# Surrogate-model predictions for known or invented materials (not simulated directly)

Fm3̄m CaSe(100) deposited on I4̄2d CuBSe₂(101) was studied in ML-r2SCAN+rVV10 (remark: this method failed a lab check), where its work of separation equals 0.64 J/m².